Machine-learning estimates, not calculations

formula & theory & remark & work of separation [J/m²] \\
\hline
Fm-3m DyH2(111) on P21/c Ba2Bi2O5(100) & ML-r2SCAN+rVV10 & this method failed a lab check: work of separation & 1.21 \\
PdCoO$_{2}$ (01-15) (R-3m)/W (100) (Im-3m) stack & ML-r2SCAN+rVV10 & - & 4.45 \\
CuAu (101) coating on N-terminated TaN (0001) (tungsten carbide type) & ML-r2SCAN+rVV10 & this method has passed no lab check, and failed one on pairs that react & 2.07 \\
Ca (001) coating on rutile-structured SnO$_{2}$ (110) & ML-r2SCAN+rVV10 & this method failed a lab check: a work of adhesion's change between two substrates & 3.08 \\
GeTe (110) (Fm-3m)/Sr$_{2}$GeSe$_{4}$ (100) (Ama2) stack & ML-r2SCAN+rVV10 & - & 0.5 \\
ScSi (001) (Cmcm)/CaNb$_{2}$O$_{4}$ (010) (Pbcm) stack & ML-r2SCAN+rVV10 & this method failed a lab check: work of separation & 0.97 \\
PdCoO$_{2}$ (01-12) (R-3m)/SrAs (10-10) (P-62m) stack & ML-r2SCAN+rVV10 & this method failed a lab check: work of separation & 1.78 \\
Na (100) (Im-3m)/AlAs (110) (F-43m) stack & ML-r2SCAN+rVV10 & this method failed a lab check: work of separation & 0.7 \\
P6/mmm LaGa2(0001) on P63/mmc BN(0001) & ML-r2SCAN+rVV10 & this method failed a lab check: work of separation & 0.61 \\
CuAu (110) (P4/mmm)/CdTe (110) (F-43m) stack & ML-r2SCAN+rVV10 & this method failed a lab check: work of separation & 1 \\
P63/mmc Lu(0001) on P-1 HfZrO4(110) [baddeleyite (110)] & ML-r2SCAN+rVV10 & this method failed a lab check: work of separation & 2.32 \\
Mo (111) (Im-3m)/Sb$_{2}$Te$_{3}$ (0001) (R-3m) stack & ML-r2SCAN+rVV10 & this method failed a lab check: work of separation & 2.33 \\
Ca (111) coating on anti-rutile-structured Ti$_{2}$N (110) & ML-r2SCAN+rVV10 & this method has passed no lab check, and failed one on pairs that react & 1.87 \\
LuNiSb (100) (F-43m)/YCuS$_{2}$ (100) (Pnma) stack & ML-r2SCAN+rVV10 & - & 1.23 \\
HoTe (100) (Fm-3m)/Ru$_{2}$B$_{3}$ (10-10) (P6$_{3}$/mmc) stack & ML-r2SCAN+rVV10 & - & 2.25 \\
PdGa (100) (P2$_{1}$3)/Ni$_{2}$Si (001) (Pnma) stack & ML-r2SCAN+rVV10 & - & 3.29 \\
LuRh$_{2}$ (111) (Fd-3m)/Pb (111) (Fm-3m) stack & ML-r2SCAN+rVV10 & - & 2.45 \\
Pm-3m YZn(110) on Imma Zn2SnO4(100) [spinel (110)] & ML-r2SCAN+rVV10 & this method failed a lab check: work of separation & 3.11 \\
Zr$_{3}$Al$_{3}$C$_{5}$ (0001) (P6$_{3}$/mmc)/Pt$_{2}$B (10-10) (P6$_{3}$/mmc) stack & ML-r2SCAN+rVV10 & - & 3.36 \\
Th (100) (Fm-3m)/TaB (010) (Cmcm) stack & ML-r2SCAN+rVV10 & - & 3.79 \\
RuAl(110) on Si2N2O(010) (sinoite structure) & ML-r2SCAN+rVV10 & this method failed its lab check & 2.3 \\
Fm-3m MgO(100) on P42/mmc PtS(112) & ML-r2SCAN+rVV10 & - & 0.71 \\
CuZn (110) coating on lithiophosphate-structured Li$_{3}$PO$_{4}$ (010) & ML-r2SCAN+rVV10 & this method failed a lab check: a work of adhesion's change between two substrates & 0.58 \\
SrCl$_{2}$ (110) (Fm-3m)/LaOF (100) (P4/nmm) stack & ML-r2SCAN+rVV10 & - & 0.74 \\